Pr2Ta17 intermetallic (R-3m) / ML-r²SCAN / ħω_p 2.79 eV
Ti27Sn2Bi7 (Pbam) / ML-r²SCAN / ħω_p 1.66 eV
Ce3GeIr3Ru2 (P1) / ML-r²SCAN / ħω_p 1.63 eV
Ti9Si3Te4 (Immm) / ML-r²SCAN / ħω_p 1.72 eV
W2CuP3 (C2/m) / ML-r²SCAN / ħω_p 2.75 eV
Nd3Pd5Sn5 intermetallic (C2/m) / ML-r²SCAN / ħω_p 3.40 eV
TaGa2 (P6422) / ML-r²SCAN / ħω_p 3.82 eV
Mg4Au4Te (magnesium gold telluride) (I4/mmm) / ML-r²SCAN / ħω_p 5.53 eV
Sc3Rh4Cu intermetallic (R-3m) / ML-r²SCAN / ħω_p 4.26 eV
ScHfSi4 (scandium hafnium silicide) (Amm2) / ML-r²SCAN / ħω_p 4.25 eV
Hf5GaHg3BiAu2 (P3m1) / ML-r²SCAN / ħω_p 1.77 eV
KAuCd3 intermetallic (P1) / ML-r²SCAN / ħω_p 3.91 eV
CaAu2 (Imma) / ML-r²SCAN / intraband plasma energy at the r2SCAN level 5.23 eV
Co3PdGa4 intermetallic (Pmmm) / ML-r²SCAN / ħω_p 4.48 eV
Y2Co3Zn14 intermetallic (R-3m) / ML-r²SCAN / ħω_p 2.61 eV
BaCu4InP2 (barium copper indium phosphide) (P4/mmm) / ML-r²SCAN / ħω_p 4.38 eV